Estimates, from a fitted model

Columns: ML-estimated electrical resistivity [μΩ cm]; ML-estimated Debye temperature Θ_D [K]
In2PdSc = 34.9, 257
lanthanum digermanide = 60, 245
LiNi2Si = 10.2, 455
Ni3Ge2S2 = 50, 330
Ba(Sb3Rh)4 = 221, 255
Dy0.95Ho0.05 = 110, 180
TmGaHg = 75, 246
Cd8Pt4Sn = 25.1, 204